Surrogate-model predictions

Ir(111) on B-ended NbB2(0001) (aluminium diboride structure); ML-estimated r2SCAN+rVV10 (remark: this method has passed no lab check, and failed one on pairs that react); work of separation 4.48 J m⁻²
Nb$_{3}$Te$_{4}$(10$\bar{1}$0) on CuBr(100); ML-estimated r2SCAN+rVV10 (remark: this method failed a lab check: work of separation); work of separation 0.89 J m⁻²
ZnCr$_{2}$O$_{4}$(100) on BaHCl(101); ML-estimated r2SCAN+rVV10; work of separation 1.38 J m⁻²
LaMg$_{3}$(110) on Ta$_{3}$N$_{5}$(001); ML-estimated r2SCAN+rVV10 (remark: this method failed a lab check: work of separation); work of separation 2.31 J m⁻²
ZrTe$_{5}$(010) on BaH$_{2}$(001); ML-estimated r2SCAN+rVV10 (remark: this method failed a lab check: work of separation); work of separation 0.36 J m⁻²
P6/mmm TaB2(0001) on Pmmn Ag3Sn(100); ML-estimated r2SCAN+rVV10; work of separation 3.47 J m⁻²
SrNbO$_{3}$(010) on TiCoSb(100); ML-estimated r2SCAN+rVV10 (remark: this method failed a lab check: work of separation); work of separation 2.21 J m⁻²
Ti(0001) on BiCuS$_{2}$(001); ML-estimated r2SCAN+rVV10 (remark: this method failed a lab check: work of separation); work of separation 3.59 J m⁻²
Pd(111) on FePd(001); ML-estimated r2SCAN+rVV10; work of separation 4.49 J m⁻²
P63/mmc Mg(0001) on Pm-3m LiTl(100); ML-estimated r2SCAN+rVV10; work of separation 1.14 J m⁻²
Fm-3m Pt(111) on P63/mmc Sr(10-10); ML-estimated r2SCAN+rVV10; work of separation 3.27 J m⁻²
BiOBr(001) on Sr$_{2}$Si(001); ML-estimated r2SCAN+rVV10; work of separation 0.68 J m⁻²
Ta(110) on MgB$_{2}$(10$\bar{1}$0); ML-estimated r2SCAN+rVV10; work of separation 5.62 J m⁻²
Sr(111)/Li-terminated γ-LiAlO2-structured LiAlO$_{2}$(101) interface; ML-estimated r2SCAN+rVV10 (remark: this method failed a lab check: a work of adhesion's change between two substrates); work of separation 0.57 J m⁻²
RuB$_{2}$(100) on PtAl(110); ML-estimated r2SCAN+rVV10; work of separation 3.35 J m⁻²
YGa$_{2}$(10$\bar{1}$1) on HfGeTe$_{4}$(010); ML-estimated r2SCAN+rVV10 (remark: this method failed a lab check: work of separation); work of separation 0.85 J m⁻²
Fm-3m NdS(100) on Pm-3m ScF3(100); ML-estimated r2SCAN+rVV10 (remark: this method failed a lab check: work of separation); work of separation 0.97 J m⁻²
CoGa(111) on trigonal La$_{2}$O$_{3}$(0001); ML-estimated r2SCAN+rVV10 (remark: this method failed a lab check: work of separation); work of separation 2.09 J m⁻²
Ru(0001)/orthorhombic perovskite-structured LaGaO$_{3}$(120) interface; ML-estimated r2SCAN+rVV10 (remark: this method failed a lab check: a work of adhesion's change between two substrates); work of separation 1.71 J m⁻²
Nb$_{6}$C$_{5}$(021) on IrO$_{2}$(110); ML-estimated r2SCAN+rVV10; work of separation 3.66 J m⁻²
I4/mcm Ta2Ni(110) on Fm-3m Ni(110); ML-estimated r2SCAN+rVV10; work of separation 5.42 J m⁻²
P63/mmc LiO(0001) on P63/mmc MoTe2(0001); ML-estimated r2SCAN+rVV10; work of separation 0.39 J m⁻²
P4/mmm TaRu(110) on P42/mnm IrO2(101); ML-estimated r2SCAN+rVV10; work of separation 5.14 J m⁻²
YCu$_{5}$(0001) on LaB$_{6}$(111); ML-estimated r2SCAN+rVV10; work of separation 2.55 J m⁻²
Ir(001) on Zr-ended ZrB2(0001) (aluminium diboride structure); ML-estimated r2SCAN+rVV10 (remark: this method has passed no lab check, and failed one on pairs that react); work of separation 6.74 J m⁻²
P63/mmc Os(0001) on P4/mmm TiAl(110); ML-estimated r2SCAN+rVV10; work of separation 4.76 J m⁻²
TiPtSn(110) on La$_{3}$TaO$_{7}$(001); ML-estimated r2SCAN+rVV10; work of separation 1.69 J m⁻²
Sc$_{4}$C$_{3}$(100) on monoclinic HfZrO$_{4}$(001) [ferroelectric hafnia (100)]; ML-estimated r2SCAN+rVV10; work of separation 1.99 J m⁻²
KHgF$_{3}$(100) on CaTiO$_{3}$(100); ML-estimated r2SCAN+rVV10; work of separation 1.59 J m⁻²
Cmcm YSi(111) on Fm-3m BaO(100); ML-estimated r2SCAN+rVV10 (remark: this method failed a lab check: work of separation); work of separation 0.85 J m⁻²
Nb$_{5}$Ge$_{3}$(110) on YNi$_{2}$(111); ML-estimated r2SCAN+rVV10; work of separation 3.26 J m⁻²
I4/mcm Co2B(101) on Pm-3m NiAl(110); ML-estimated r2SCAN+rVV10; work of separation 4.06 J m⁻²